# Output of a DFT surrogate

* Zr₂SnO₆ [No. 162]: ML-HSE06 optical permittivity ε_opt 4.32
* LiSr3BiO6 [R-3c]: ML-HSE06 optical permittivity ε_opt 3.61
* Mn₈Sn₇F₃₀ [No. 215]: ML-r2SCAN+U and HSE06 optical permittivity ε_opt 2.76
* HfZrSe3O [P-43n]: ML-r2SCAN optical permittivity ε_opt 10.4
* Sr₁₀Pb₂Se₃S₉ [No. 12]: ML-r2SCAN optical permittivity ε_opt 5.19
* Hf₃TiSe₈ [No. 2]: ML-r2SCAN high-frequency dielectric constant ε∞ (r2SCAN) 11.4
* apatite-type Sr₅(AsO₄)₃F: ML-r2SCAN high-frequency dielectric constant ε∞ (r2SCAN) 2.86
* NaBaB5O9 [P21/c]: ML-HSE06 optical permittivity ε_opt 2.52
* Pb₂SnC₆N₃H₂₄I₇Br₂ [No. 1]: ML-r2SCAN high-frequency dielectric constant ε∞ (r2SCAN) 4.35
* PbAlAsSe₃ [No. 31]: ML-r2SCAN high-frequency dielectric constant ε∞ (r2SCAN) 9.4
* LiMgAl3Se6 [Cc]: ML-HSE06 optical permittivity ε_opt 4.73
* Sr₂V₂IClO₆ [No. 2]: ML-r2SCAN high-frequency dielectric constant ε∞ (r2SCAN) 3.65
* CsTaWN₄ [No. 157]: ML-r2SCAN high-frequency dielectric constant ε∞ (r2SCAN) 5.39
* lanthanum chromite [No. 6]: ML-r2SCAN+U and PBEsol+U optical permittivity ε_opt 6.03
* Sr₂Pu₃O₁₀ [No. 12]: ML-r2SCAN+U and HSE06 optical permittivity ε_opt 5.55
* gadolinium hafnate [No. 24]: ML-r2SCAN high-frequency dielectric constant ε∞ (r2SCAN) 4.29
* Ca₂WMoO₈ [No. 82]: ML-r2SCAN optical permittivity ε_opt 3.73
* Ti₃CsN [No. 221]: ML-HSE06, on the structure from r2SCANh high-frequency dielectric constant (HSE06) 10.7
* Fr₂CsBi₂I₃Cl₆ [No. 2]: ML-r2SCAN and r2SCAN+rVV10 optical permittivity ε_opt 3.81
* K₂Ga₂Sb₂O₇ [No. 164]: ML-r2SCAN high-frequency dielectric constant ε∞ (r2SCAN) 3.11
* C3H16N6O2S3 [C2/c]: ML-r2SCAN and r2SCAN+rVV10 optical permittivity ε_opt 2.90
* CaVP₂O₇ [No. 11]: ML-HSE06, on the structure from r2SCAN optical permittivity ε_opt 2.78
* Ca3Ti2O7 [Pbcn]: ML-r2SCAN optical permittivity ε_opt 4.83
* RbBePbIO5 [Cmcm]: ML-r2SCAN high-frequency dielectric constant ε∞ (r2SCAN) 3.79
* CeLa₃BO₈ [No. 35]: ML-HSE06 optical permittivity ε_opt 4.07
* CuAlBPN₄ [No. 82]: ML-r2SCAN optical permittivity ε_opt 5.41
* Tl2ThCl6 [P21/c]: ML-r2SCAN high-frequency dielectric constant ε∞ (r2SCAN) 3.44
* SrLuAgS₃ [No. 3]: ML-r2SCAN optical permittivity ε_opt 5.98
* K4AuOCl [Cmcm]: ML-r2SCAN high-frequency dielectric constant ε∞ (r2SCAN) 3.33
* KNaCaNbGe₂As₇ [No. 15]: ML-r2SCANh optical permittivity ε_opt 9.4
* Sc₄Hf₂Si₆O₁₉N₂ [No. 12]: ML-r2SCAN optical permittivity ε_opt 3.66
* Ba3SrSn2O6 [R-3]: ML-HSE06 optical permittivity ε_opt 4.17